Estimates, from a fitted model

Each compound, then its ML-estimated band gap [eV]
RbYZnSe3 = 2.52
iron(III) iodide (P2$_{1}$/c) = 2.58
Ag$_{0.98}$K$_{0.02}$CoAuF$_{6}$ = 2.32
Si$_{0.4}$Sn$_{0.6}$S = 1.64
Eu$_{7}$Rh$_{3}$I$_{6}$O$_{10}$ = 1.59
CsZr0.3W1.7O6 = 3.45
CsGdSiS$_{3.99}$Se$_{0.01}$ = 3.84
K6AsS5I = 2.54
rubidium lithium zinc sulfide (RbLiZnS$_{2}$) = 3.76
lithium scandium mercury sulfide (LiScHgS$_{3}$) = 2.48
K$_{2}$WCl$_{5}$O = 1.63
Co$_{0.04}$Mg$_{0.96}$MoH$_{2}$O$_{5}$ = 3.43
InAgRb2Cl6 = 3.41
tantalum mercury selenide (Ta$_{2}$Hg$_{3}$Se$_{9}$) (P2$_{1}$/c) = 1.30
sodium gallium molybdenum oxide (NaGaMo$_{2}$O$_{8}$) = 4.00
cobalt manganese oxide (Co$_{0.9}$Mn$_{0.1}$O) = 2.87
Ca$_{3}$AsF$_{3}$ = 3.20
Na0.01K1.99ReH9 = 5.74
LiGa0.5In0.5Te2 = 1.82
ZrCd$_{3}$S$_{2}$I$_{6}$ = 2.25
Ba$_{2}$ZnCu$_{2}$S$_{2}$O$_{2}$ (I4/mmm) = 2.57
beryllium potassium antimonide (BeKSb) = 1.39
Sr3Ga2Ge4O14 (P321) = 4.65
Ba0.37Sr0.63O = 4.93